{"compound": "amorphous SiO2/HfO2 with an oxide layer of Hg, at 3.6×10¹⁴ cations/cm²", "method": "ML-r2SCAN meta-GGA", "remark": "a learned potential made the glass; this method failed a lab check; the HfO2 is largely crystalline", "threshold voltage shift [V]": -0.661}
{"compound": "amorphous SiO2/HfO2 with an oxide layer of 50% Tc and 50% Y, at 3.6×10¹⁴ cations/cm²", "method": "ML-r2SCAN meta-GGA", "remark": "a learned potential made the glass; this method failed a lab check; the HfO2 is largely crystalline", "threshold voltage shift [V]": -0.296}
{"compound": "a-SiO2/(Ge,Y)O_x/a-HfO2 (Ge:Y = 75:25 in the interlayer)", "method": "ML-r2SCAN meta-GGA", "remark": "a learned potential made the glass; this method failed a lab check; the HfO2 is largely crystalline", "threshold voltage shift [V]": -0.118}
{"compound": "amorphous SiO2/HfO2 with an oxide layer of 75% Cs and 25% Sn", "method": "ML-r2SCAN meta-GGA", "remark": "a learned potential made the glass; this method failed a lab check; the HfO2 is largely crystalline", "threshold voltage shift [V]": -1.749}
{"compound": "a-SiO2/(Nb,Tm)O_x/a-HfO2 (Nb:Tm = 50:50 in the interlayer)", "method": "ML-r2SCAN meta-GGA", "remark": "a learned potential made the glass; this method failed a lab check; the HfO2 is largely crystalline", "threshold voltage shift [V]": -0.078}
{"compound": "amorphous SiO2/HfO2 with an oxide layer of 50% Sc and 50% Nb", "method": "ML-r2SCAN meta-GGA", "remark": "a learned potential made the glass; this method failed a lab check; the HfO2 is largely crystalline", "threshold voltage shift [V]": -0.106}
{"compound": "a-SiO2/(U,Sm)O_x/a-HfO2 (U:Sm = 75:25 in the interlayer)", "method": "ML-r2SCAN meta-GGA", "remark": "a learned potential made the glass; this method failed a lab check; the HfO2 is largely crystalline", "threshold voltage shift [V]": -0.217}
{"compound": "a-SiO2/(Pb,Ga)O_x/a-HfO2 (Pb:Ga = 75:25 in the interlayer)", "method": "ML-r2SCAN meta-GGA", "remark": "a learned potential made the glass; this method failed a lab check; the HfO2 is largely crystalline", "threshold voltage shift [V]": -0.769}
{"compound": "a-SiO2/(Lu,Al)O_x/a-HfO2 (Lu:Al = 50:50 in the interlayer)", "method": "ML-r2SCAN meta-GGA", "remark": "a learned potential made the glass; this method failed a lab check; the HfO2 is largely crystalline", "threshold voltage shift [V]": -0.090}
{"compound": "a-SiO2/(Ca,Cs)O_x/a-HfO2 (Ca:Cs = 75:25 in the interlayer)", "method": "ML-r2SCAN meta-GGA", "remark": "a learned potential made the glass; this method failed a lab check; the HfO2 is largely crystalline", "threshold voltage shift [V]": -1.199}
{"compound": "a-SiO2/(Pb,Cs)O_x/a-HfO2 (Pb:Cs = 75:25 in the interlayer)", "method": "ML-r2SCAN meta-GGA", "remark": "a learned potential made the glass; this method failed a lab check; the HfO2 is largely crystalline", "threshold voltage shift [V]": -1.329}
{"compound": "a-SiO2/(Ac,Sm)O_x/a-HfO2 (Ac:Sm = 50:50 in the interlayer)", "method": "ML-r2SCAN meta-GGA", "remark": "a learned potential made the glass; this method failed a lab check; the HfO2 is largely crystalline", "threshold voltage shift [V]": -0.558}
{"compound": "a-SiO2/(Sc,V)O_x/a-HfO2 (Sc:V = 50:50 in the interlayer)", "method": "ML-r2SCAN meta-GGA", "remark": "a learned potential made the glass; this method failed a lab check; the HfO2 is largely crystalline", "threshold voltage shift [V]": -0.157}
{"compound": "a-SiO2/(Ta,W)O_x/a-HfO2 (Ta:W = 75:25 in the interlayer)", "method": "ML-r2SCAN meta-GGA", "remark": "a learned potential made the glass; this method failed a lab check; the HfO2 is largely crystalline", "threshold voltage shift [V]": -0.226}
{"compound": "a-SiO2/(Dy,Sn)O_x/a-HfO2 (Dy:Sn = 75:25 in the interlayer)", "method": "ML-r2SCAN meta-GGA", "remark": "a learned potential made the glass; this method failed a lab check; the HfO2 is largely crystalline", "threshold voltage shift [V]": -0.311}
{"compound": "(Sm,La)O_x-inserted amorphous SiO2/HfO2 at a cation dose of 3.6×10¹⁴ cm⁻² (50% Sm, 50% La)", "method": "ML-r2SCAN meta-GGA", "remark": "a learned potential made the glass; this method failed a lab check; the HfO2 is largely crystalline", "threshold voltage shift [V]": -0.581}